Machine-learning estimates for materials that may not exist (not first-principles results):

| Formula | Symmetry | Case | Functional | Remark | Result |
|---|---|---|---|---|---|
| triclinic Ca₄SeS₃ | P1̄, No. 2 | Se_Ca center, at the chemical potential limit most favorable to the defect | ML-r2SCAN+rVV10 with HSE06 band edges | further charges may be stable | defect formation energy with EF halfway between the VBM and CBM 2.20 eV |
| orthorhombic Ba₃Sr₂GeB₆S₁₆ | Pnma, No. 62 | S_Ge center, at the chemical potential limit most favorable to the defect | ML-r2SCAN with HSE06 band edges | further charges may be stable | defect formation energy with EF halfway between the VBM and CBM 1.61 eV |
| monoclinic double perovskite Sr₂CaMoO₆ | - | La_Sr center, at the chemical potential limit most favorable to the defect | ML-r2SCAN with HSE06 band edges | further charges may be stable | defect formation energy with EF halfway between the VBM and CBM -1.48 eV |
| GeI2 | R-3m | interstitial H | an ML model of the study of a defect (r2SCAN+rVV10, against HSE06's band edges) | further charges may be stable | defect formation energy for a midgap Fermi level, minimized over the allowed atomic chemical potentials 1.72 eV |
| tetragonal Ba₂ZnF₆ | I4/mmm, No. 139 | O_F center, at the chemical potential limit most favorable to the defect | ML-r2SCAN with HSE06 band edges | further charges may be stable | defect formation energy with EF halfway between the VBM and CBM 0.65 eV |
| LaLuBi6O12 | P-1 | interstitial Li, in the growth that favours it most | ML-r2SCAN with HSE06 band edges | further charges may be stable | defect formation energy with EF halfway between the VBM and CBM 0.48 eV |
| tetragonal CdAl₂Te₄ | I4̄, No. 82 | Sbᵢ center, at the chemical potential limit most favorable to the defect | ML-r2SCAN+rVV10 with HSE06 band edges | further charges may be stable | defect formation energy with EF halfway between the VBM and CBM 2.19 eV |
| Ga3(TeO6)(BO3) | P63 | Te vacancy, in the growth that favours it most | ML-r2SCAN with HSE06 band edges | further charges may be stable | defect formation energy with EF halfway between the VBM and CBM 8.59 eV |